A fitted model's guesses (not calculations).

[ML-r2SCAN+rVV10] CoSn(10-10)/As2Te3(001) stack (remark: this method failed a lab check): interfacial work of separation = 1.75 J/m^2
[ML-r2SCAN+rVV10] R3c Ag3AsS3(11-20) on R-3c LaAlO3(01-12) (remark: this method failed a lab check): interfacial work of separation = 1.25 J/m^2
[ML-r2SCAN+rVV10] In(001)/CaS(100) stack, fit 2 (remark: this method failed a lab check): interfacial work of separation = 0.49 J/m^2
[ML-r2SCAN+rVV10] In(101)/In4Te3(010) stack (remark: this method failed a lab check): interfacial work of separation = 0.39 J/m^2
[ML-r2SCAN+rVV10] MnAs(10-10)/TbTe(100) stack, fit 2 (remark: this method failed a lab check): interfacial work of separation = 1.21 J/m^2
[ML-r2SCAN+rVV10] Zn3P2(001)/BaMgF4(010) stack (remark: this method failed a lab check): interfacial work of separation = 0.46 J/m^2
[ML-r2SCAN+rVV10] Imma BaAg2(112) on Pnma SrCaGe(100) (remark: this method failed a lab check): interfacial work of separation = 0.93 J/m^2
[ML-r2SCAN+rVV10] R-3m NaTmS2(10-14) on I4/mmm Sr2TiO4(001) (remark: this method failed a lab check): interfacial work of separation = 1.32 J/m^2
[ML-r2SCAN+rVV10] Ca4Al6O13(100)/cubic CdS(110) stack (remark: this method failed a lab check): interfacial work of separation = 0.73 J/m^2
[ML-r2SCAN+rVV10] Pm-3m LaB6(111) on I41/a SrAu2O4(110), fit 2 (remark: this method failed a lab check): interfacial work of separation = 3.51 J/m^2
[ML-r2SCAN+rVV10] KErS2(0001)/KYS2(0001) stack (remark: this method failed a lab check): interfacial work of separation = 1.43 J/m^2
[ML-r2SCAN+rVV10] YP(100)/Si(110) stack, fit 4 (remark: this method failed a lab check): interfacial work of separation = 1.28 J/m^2